Estimated by a model fitted to DFT

1. β-Ga2O3, Mo on Ga's site next to Si on Ga's site: ML-estimated HSE06 charge-conserving binding energy for Mo_Ga(+1) + Si_Ga(+1) → Mo_Ga–Si_Ga(+2) -0.33 eV
2. silicon, Pd_Si-C_i pair: estimated HSE06 binding energy with pair and constituents neutral 1.6 eV
3. zinc-blende SiC, Mg_C-Ni_C complex: ML-estimated HSE06 binding energy (positive if they attract) (Mg_C(0) + Ni_C(+1) → Mg_C–Ni_C(+1)) 2.11 eV
4. rutile GeO2 [P42/mnm], Li_Ge substitution paired with an extra, interstitial Ni atom: surrogate HSE06 binding energy (positive if they attract) (Li_Ge(-3) + Ni_i(+1) → Li_Ge–Ni_i(-2)) 2.38 eV
5. CdTe [F-43m], interstitial molybdenum diffusion, zinc-blende, charge +1: ML-estimated HSE06 activation energy for migration 0.65 eV
6. HfZrO4 [Pc], interstitial Ta [+5], ordered ferroelectric: surrogate r2SCAN long-range migration barrier 2.35 eV
7. β-Si3N4, Zn-on-Si substitution next to the B_Si substitutional defect: ML-HSE06 binding energy (positive if they attract) (B_Si(0) + Zn_Si(-1) → B_Si–Zn_Si(-1)) 0.7 eV
8. hexagonal La2O3, nearest-neighbour pair of substitutional C on the La site and Si occupying one O site: ML-predicted HSE06 (remark: shallow levels aren't counted) -5/-7 thermodynamic level (from VBM) 4.96 eV
9. 2H-MoS2, nearest-neighbour configuration of In substituting for Mo and a single Mg atom replacing Mo: ML-estimated HSE06 fixed-charge binding energy for In_Mo(-2) + Mg_Mo(-1) → In_Mo–Mg_Mo(-3) -0.17 eV
10. Al2O3 [C2/m], interstitial F atom carrying total charge +1, θ-phase: surrogate r2SCAN activation energy for migration 1.35 eV
11. α-quartz SiO2, Al_Si substitutional defect and N on the O sublattice on neighbouring sites: estimated HSE06 complex binding energy for total charge 0 1.55 eV
12. cuprite Cu2O, interstitial Co atom as a nearest neighbour of substitutional La on the Cu site: ML-HSE06 pair binding energy (La_Cu(+1) + Co_i(0) → La_Cu–Co_i(+1)) 0.92 eV
13. rhombohedral LaAlO3, W on Al's site next to Zn on La's site: estimated HSE06 (remark: shallow levels aren't counted) transition level above valence band (+4/+3) 0 eV
14. zinc-blende InP [F-43m], single C atom replacing In directly beside a single Al atom replacing In: surrogate HSE06 binding energy of the +1 complex -0.02 eV
15. sphalerite ZnSe, nearest-neighbour pair of a single Se vacancy and the O_Se substitutional defect: ML-predicted HSE06 (remark: shallow levels aren't counted) transition level below conduction band (+2/0) 1.07 eV
16. bulk 2H-WS2, Re on W's site next to interstitial F: estimated HSE06 pair binding energy at total charge -1 -0.01 eV
17. TiO2 [I41/amd], Si in interstitial configuration, q = 0, anatase: ML-estimated r2SCAN migration barrier 1.17 eV
18. w-AlN, single As atom replacing N immediately neighbouring As substituting for N: ML-estimated HSE06 binding energy (positive if they attract) (As_N(+1) + As_N(+2) → As_N–As_N(+3)) 0.98 eV
19. h-BN [P63/mmc], single Na atom replacing B and a single C atom replacing N side by side: estimated HSE06 (remark: shallow levels aren't counted) E_C − ε(-1/-2) 1.75 eV
20. C [Fd-3m], first-neighbour pair formed by an interstitial Cl atom and the Ge-on-C substitution: surrogate HSE06 binding energy (positive if they attract) (between neutral defects) 0.13 eV
21. wurtzite GaN [P63mc], Ge_Ga-C_i pair: ML-HSE06 (remark: shallow levels aren't counted) energy of the +2/+1 transition above the valence band top 1.22 eV
22. zinc-blende GaAs [F-43m], interstitial K next to interstitial vanadium (V, which isn't a vacancy): ML-hybrid DFT (HSE06) Eb (positive means attraction) for EF at the CBM 0.28 eV
23. zinc-blende ZnTe, C on Te moving with a neighbouring V_Te [0]: ML-r2SCAN migration barrier 1.93 eV
24. crystalline InGaZnO4, with Ga and Zn ordered in rows, phosphorus at an oxygen site paired with tin in place of one gallium atom: ML-predicted HSE06 fixed-charge binding energy for P_O(+1) + Sn_Ga(+1) → P_O–Sn_Ga(+2) -0.24 eV
25. wurtzite ZnO, Fe_Zn + V_Zn complex in charge state +1: ML-estimated r2SCAN hopping barrier for long-range diffusion 1.58 eV
26. bulk 2H-WSe2, P on Se's site next to Si on W's site: ML-predicted HSE06 binding energy (positive if they attract) (P_Se(-1) + Si_W(-1) → P_Se–Si_W(-2)) -0.42 eV
27. tetragonal SrTiO3, nearest-neighbor pair of a manganese atom at an interstitial site and a tungsten atom occupying a titanium site: ML-predicted HSE06 binding energy with pair and constituents neutral 0.23 eV
28. sinoite (Si2N2O), Ga replacing a Si atom next to Mg at a Si site: ML-predicted HSE06 (remark: shallow levels aren't counted) -1/-2 ionization level above the VBM 2.11 eV
29. fluorite CeO2, substitutional N on the O site with P on the O sublattice as its nearest neighbour: estimated HSE06 (remark: shallow levels aren't counted) transition level above valence band (0/-2) 2.67 eV
30. bixbyite Y2O3, N_O substitution beside gallium in place of one yttrium atom: ML-estimated HSE06 binding energy associated with Ga_Y(0) + N_O(0) → Ga_Y–N_O(0) 0.71 eV
31. In2O3 [Ia-3], diffusing Pd interstitials in charge state +3, bixbyite: estimated HSE06 migration barrier 1.3 eV
32. SiGe, ordered as zinc blende (the real alloy is random), phosphorus atom occupying a silicon site next to substitutional strontium on the germanium sublattice: ML-predicted HSE06 binding energy (positive if they attract) (P_Si(+1) + Sr_Ge(0) → P_Si–Sr_Ge(+1)) 0.89 eV